# ML estimates (not first-principles results)

Ba3NF3 in P2_1/m, no. 11, F vacancy (V_F) / ML-HSE (remark: further charges may be stable) / trap level Et − Ev (+/0): 1.4 eV